Estimated by a model fitted to DFT

| crystal | functional | remark | work of separation [J/m²] |
|---|---|---|---|
| Fm-3m Pd(111) on P3221 SiO2(10-11) | ML-predicted r2SCAN+rVV10 | this method failed a lab check: work of separation | 2.01 |
| β-BaCu4S3 (010) with a cubic Ca (111) overlayer | ML-predicted r2SCAN+rVV10 | this method failed a lab check: work of separation | 1.82 |
| β-CdUO4 (010) with a tetragonal K2PdCl4 (001) overlayer | ML-predicted r2SCAN+rVV10 | - | 0.18 |
| C15 NdPt2 (111) with a cubic ScPd3 (111) overlayer | ML-predicted r2SCAN+rVV10 | - | 3.31 |
| cubic YZn (111) with a WC-type MoP (0001) overlayer | ML-predicted r2SCAN+rVV10 | - | 3.61 |
| C15 YRh2 (110) with a 1T-PtTe2 (0001) overlayer | ML-predicted r2SCAN+rVV10 | - | 1.95 |
| orthorhombic OsP2 (101) with a cubic LiCl (100) overlayer | ML-predicted r2SCAN+rVV10 | - | 0.29 |
| La (111)/CaF2 (111) (fluorite structure) interface | ML-predicted r2SCAN+rVV10 | this method failed a lab check: a work of adhesion's change between two substrates | 0.58 |
| I41/a BaMoO4(001) on P21/m HfSe3(001) | ML-predicted r2SCAN+rVV10 | - | 0.27 |
| P212121 BeO2H2(011) on I4/mcm SrS2(001) | ML-predicted r2SCAN+rVV10 | - | 0.56 |
| P6/mmm FeSn(10-10) on Fm-3m Cu(100) | ML-predicted r2SCAN+rVV10 | - | 2.36 |
| hexagonal TiB2 (10-12) with a hexagonal NbAu2 (11-20) overlayer | ML-predicted r2SCAN+rVV10 | - | 3.8 |